| formula | theory | GB segregation free energy [eV] |
|---|---|---|
| W with Tc in solid solution (550 K) | ML-r²SCAN | -0.64 |
| Ag with Zr in solid solution (400 K) | ML-r²SCAN | -0.19 |
| W in Al at 750 K | ML-r²SCAN | -0.35 |
| Ni with O in solid solution (450 K) | ML-r²SCAN | -1.33 |
| Sr in Mo at 900 K | ML-r²SCAN | -2.20 |
| Ir in Au at 400 K | ML-r²SCAN | -0.07 |
| Mo with Hg in solid solution (600 K) | ML-r²SCAN | -1.28 |
| Mo with I in solid solution (450 K) | ML-r²SCAN | -1.77 |
| Cu with Tl in solid solution (900 K) | ML-r²SCAN | -0.72 |
| Mn in Co at 650 K | ML-r²SCAN | -0.25 |
| Ni with I in solid solution (650 K) | ML-r²SCAN | -1.32 |
| Te in Ir at 750 K | ML-r²SCAN | -1.31 |
| Bi in Mo at 550 K | ML-r²SCAN | -1.65 |
| Co with P in solid solution (600 K) | ML-r²SCAN | -0.87 |
| Tl in Ag at 600 K | ML-r²SCAN | -0.24 |
| Sc in Pt at 600 K | ML-r²SCAN | -0.15 |
| Ta with Ba in solid solution (800 K) | ML-r²SCAN | -1.67 |
| Ta with Se in solid solution (800 K) | ML-r²SCAN | -1.66 |
| Mo with Bi in solid solution (800 K) | ML-r²SCAN | -1.61 |
| Cu with Rh in solid solution (450 K) | ML-r²SCAN | -0.13 |
| Al with Li in solid solution (800 K) | ML-r²SCAN | -0.21 |
| Pt with Mg in solid solution (900 K) | ML-r²SCAN | 0.06 |
| Rh with Hg in solid solution (600 K) | ML-r²SCAN | -0.71 |
| Cl dissolved in Co (hcp) at 600 K | ML-r²SCAN | -1.11 |
| Cr in Mo at 600 K | ML-r²SCAN | -0.40 |
| Rh dissolved in Co (hcp) at 900 K | ML-r²SCAN | -0.18 |
| Au with Pd in solid solution (700 K) | ML-r²SCAN | -0.06 |
| Pt with La in solid solution (550 K) | ML-r²SCAN | -1.41 |
| Pd with Ca in solid solution (800 K) | ML-r²SCAN | -0.51 |
| W with Nb in solid solution (700 K) | ML-r²SCAN | -0.31 |
| C in Rh at 400 K | ML-r²SCAN | -0.79 |
| Li dissolved in Co (hcp) at 600 K | ML-r²SCAN | -0.20 |